Neural-network predictions for materials that may not exist (not first-principles results)

Task: estimate the ML-r²SCAN+rVV10 result for LiYZrON2 in Cc.
Answer: hole effective mass mp* 1.37 m₀

Task: estimate the ML-r²SCAN+rVV10 result for a PbS(100)/VFeSb(100) stack (remark: this method failed a lab check).
Answer: work of separation 1.69 J/m²

Task: estimate the ML-r2SCAN meta-GGA result for Al3Ru3PtAu in P2/m.
Answer: E_f -0.59 eV/atom

Q: What does ML-r2SCAN meta-GGA give for a (0001)-oriented surface of silver tungsten boride Ag₂WB₆ in R-3m?
A: The work function is 4.16 eV.